Estimates for ideal, clean interfaces

{"compound": "AuSn (10-11) on top of SrS (100)", "method": "estimated r²SCAN+rVV10", "remark": "this method failed a lab check: work of separation", "work of separation [J/m²]": 0.8}
{"compound": "Pm-3m LuMg(100) on Pm-3m NbIr3(100)", "method": "estimated r²SCAN+rVV10", "work of separation [J/m²]": 5.1}